Estimates for ideal, clean interfaces

We ran ML-predicted r2SCAN+rVV10 on kagome CoSn (10-10)/orthorhombic ScGe (001) and found that its work per unit area to separate the interface into two free surfaces is 2.57 J m-2.

We ran ML-predicted r2SCAN+rVV10 on rock-salt HoS (100)/cubic RbBr (100) (remark: this method failed a lab check: work of separation) and found that its work per unit area to separate the interface into two free surfaces is 0.39 J m-2.

We ran ML-predicted r2SCAN+rVV10 on cubic La (111)/rhombohedral Ni3S2 (01-12) and found that its work per unit area to separate the interface into two free surfaces is 3.11 J m-2.

When C2/m Pt3Si(11-1) on R-3c Al2O3(0001) is calculated with ML-predicted r2SCAN+rVV10 (remark: this method failed a lab check: work of separation), the work per unit area to separate the interface into two free surfaces is 1.52 J m-2.

We ran ML-predicted r2SCAN+rVV10 on NaTl-type LiGa (110)/tetragonal Sr2Nb5O9 (001) and found that its work per unit area to separate the interface into two free surfaces is 1.22 J m-2.

We ran ML-predicted r2SCAN+rVV10 on monoclinic TaAs2 (20-1)/bcc Li (110) and found that its work per unit area to separate the interface into two free surfaces is 2.17 J m-2.

When cubic MgAg (100)/kagome CoSn (10-10) is calculated with ML-predicted r2SCAN+rVV10, the work per unit area to separate the interface into two free surfaces is 2.08 J m-2.

We ran ML-predicted r2SCAN+rVV10 on tetragonal TaAs (001)/orthorhombic RuP2 (010) (remark: this method failed a lab check: work of separation) and found that its work per unit area to separate the interface into two free surfaces is 3.79 J m-2.

We ran ML-predicted r2SCAN+rVV10 on rhombohedral RbHoS2 (10-14)/rhombohedral KYS2 (10-14) and found that its work per unit area to separate the interface into two free surfaces is 1.04 J m-2.

We ran ML-predicted r2SCAN+rVV10 on Pmmn Ag3Sn(100) on Cmcm BaPd(010) and found that its work per unit area to separate the interface into two free surfaces is 1.2 J m-2.

When body-centered tetragonal In (101)/delafossite PtCoO2 (11-20) is calculated with ML-predicted r2SCAN+rVV10, the work per unit area to separate the interface into two free surfaces is 2.13 J m-2.

We ran ML-predicted r2SCAN+rVV10 on C15 HfMo2 (100)/trigonal CaI2 (0001) (remark: this method failed a lab check: work of separation) and found that its work per unit area to separate the interface into two free surfaces is 0.59 J m-2.